Surrogate-model predictions

1. HfO2 (Pca21), Al on Hf's site next to Sr on Hf's site: ML-estimated HSE06 E_bind for neutral pair from neutral constituents (energy cost of separating the pair) 1.45 eV
2. silicon carbide (SiC) (#186), molybdenum hopping between interstitial positions, 4H, 4+ charge state: surrogate r2SCAN migration barrier 2.61 eV
3. silicon (Si), chlorine in an interstitial position complexed with a substitutional silver atom: ML-estimated HSE06 (remark: shallow levels aren't counted) (0/-1) charge transition level above the VBM 0.9 eV
4. monoclinic zirconia, lanthanum at the zirconium position complexed with indium at the zirconium position: estimated HSE06 E_bind for (In_Zr–La_Zr)^{-2} formed from In_Zr^{-1} + La_Zr^{-1} (energy cost of separating the pair) -0.03 eV
5. aluminum nitride (AlN), oxygen in an interstitial position complexed with carbon at the nitrogen position: ML-estimated HSE06 E_bind for neutral pair from neutral constituents (energy cost of separating the pair) 1.32 eV
6. bixbyite indium oxide, copper in an interstitial position complexed with hafnium at the indium position: surrogate HSE06 E_bind for (Hf_In–Cu_i)^{+2} formed from Hf_In^{+1} + Cu_i^{+1} (energy cost of separating the pair) -0.25 eV
7. α-Al2O3 (R-3c), Be on Al's site next to Fe on Al's site: surrogate HSE06 E_bind for (Be_Al–Fe_Al)^{0} formed from Be_Al^{0} + Fe_Al^{0} (energy cost of separating the pair) 0.75 eV
8. gallium nitride (GaN), cobalt in an interstitial position complexed with beryllium in an interstitial position: ML-HSE06 E_bind for (Be_i–Co_i)^{+3} formed from Be_i^{+2} + Co_i^{+1} (energy cost of separating the pair) -0.74 eV
9. low quartz (silica), carbon in an interstitial position complexed with zinc at the silicon position: ML-predicted HSE06 E_bind for (Zn_Si–C_i)^{+1} formed from Zn_Si^{-1} + C_i^{+2} (energy cost of separating the pair) 4.81 eV
10. hexagonal lanthanum oxide (#164), hafnium at the lanthanum position complexed with carbon at the lanthanum position: ML-predicted HSE06 E_bind for (C_La–Hf_La)^{-4} formed from C_La^{-5} + Hf_La^{+1} (energy cost of separating the pair) 1.16 eV